Estimates for ideal, clean interfaces

crystal & theory & remark & result \\
\hline
Pm-3m ZrRh3(110) on P4/mmm CoPt(001) & surrogate r2SCAN+rVV10 & - & work per unit area to separate the interface into two free surfaces 4.52 J/m2 \\
Rh(111) on top of PdSi(011) (MnP type) & surrogate r2SCAN+rVV10 & this method has passed no lab check, and failed one on pairs that react & reversible work per unit area to separate the interface into two free surfaces 3.92 J/m2 \\
tetragonal NbP(101) grown on hexagonal K$_3$P(0001) & surrogate r2SCAN+rVV10 & this method failed a lab check: work of separation & work per unit area to separate the interface into two free surfaces 0.87 J/m2 \\
P6/mmm LaGa2(0001) on P63/mmc SrCuAs(0001) & surrogate r2SCAN+rVV10 & this method failed a lab check: work of separation & work per unit area to separate the interface into two free surfaces 1.23 J/m2 \\
monoclinic MoO$_2$(010) grown on cubic LaSb(100) & surrogate r2SCAN+rVV10 & - & work per unit area to separate the interface into two free surfaces 1.24 J/m2 \\
TaN(10$\bar{1}$1) [P$\bar{6}$2m] grown on D88 Ti$_5$Si$_3$(10$\bar{1}$0) & surrogate r2SCAN+rVV10 & - & work per unit area to separate the interface into two free surfaces 4 J/m2 \\
bcc V(110) grown on tetragonal SrMoO$_4$(112) & surrogate r2SCAN+rVV10 & this method failed a lab check: work of separation & work per unit area to separate the interface into two free surfaces 2.6 J/m2 \\
cubic BaMoO$_3$(100) grown on hexagonal NbAu$_2$(11$\bar{2}$0) & surrogate r2SCAN+rVV10 & - & work per unit area to separate the interface into two free surfaces 2.29 J/m2 \\